Rough figures, taken from calculations and perturbed at random

Within approximate r2SCAN meta-GGA, P migration by the interstitial mechanism in SrTiO3 (space group I4/mcm) (tetragonal, charge +5) is found to have a migration barrier (in all three dimensions) of 2.77 eV.
Within approximate r2SCAN meta-GGA, diffusion of interstitial W in zinc-blende BN (q=+2) is found to have a migration barrier (in all three dimensions) of 2.19 eV.
Diffusion of interstitial B in diamond-cubic Si (q=-1) was studied in approximate r2SCAN meta-GGA, where its migration barrier (in all three dimensions) equals 0.53 eV.
Within approximate r2SCAN meta-GGA, diffusion of interstitial F in tetragonal O$_2$Zr (q=-1) (remark: With this defect the whole of the smaller supercell can distort from the tetragonal structure, and fall in r2SCAN by 0.4 eV) is found to have a migration barrier (in all three dimensions) of 0.87 eV.
Within approximate r2SCAN meta-GGA, Sb migration by the interstitial mechanism in SiC (space group F-43m) (3C, charge +3) (remark: r2SCAN's barrier changed by -0.59 eV from the smaller supercell to the larger, so it may not be converged in the cell's size; In r2SCAN a form with the displaced host atom further from the guest, or the host further rearranged, lies up to 0.5 eV below the lowest compact form) is found to have a migration barrier (in all three dimensions) of 3.52 eV.
Si migration by the vacancy mechanism in Ti (space group P63/mmc) (hcp, on Ti's site, paired with a vacancy of Ti) was studied in approximate r2SCAN meta-GGA, where its migration barrier (within the (0 0 1) plane) equals 1.36 eV.
Within approximate r2SCAN meta-GGA, diffusion of interstitial Co in zinc-blende GaP (q=0, unpaired electrons: 1) (remark: The search reached its limit of time before it had tried every likely hop, so a lower path is likelier than usual) is found to have a migration barrier (in all three dimensions) of 0.13 eV.
Within approximate HSE06 hybrid DFT, diffusion of interstitial As in zircon-type HfO$_4$Si (q=-1) is found to have a migration barrier (along [0 0 1]) of 1.46 eV.